# A fitted model's guesses for materials that may not exist (not first-principles results)

PtTi2O6 (I41md) by ML-r2SCAN+U => bulk modulus 236 GPa
Ta2B on Si(110) by ML-DFT-r2SCAN => interface energy 1.09 J/m²
Ca1 Hf4 O12 Pt3 (Im-3, #204) by ML-DFT-HSE06 => energy of formation -2.52 eV per atom
Co3 Hf2 Ni4 (Fmmm, #69), (111) face by an ML model of the study of adsorption in HSE06+D4 (starting from r2SCAN+rVV10's structures) => adsorption energy of S by HSE06+D4 -3.07 eV
Ba4 Bi2 O9 (P-1, #2) by ML-DFT-r2SCAN => mean electron mass 0.63 electron masses
Si2ON2 (Cmc21), F on O's site by ML-r2SCAN with HSE06 band edges (remark: further charges may be stable) => transition level above valence band (+1/0) 3.81 eV
titanium digermanide (TiGe2) (Fddd, #70), (111) face by ML-DFT-r2SCAN => surface energy 1.28 J/m²
Sc1 Sn6 W2 (Cmcm, #63), (130) face by ML-RPBE => adsorption energy of N by RPBE -0.92 eV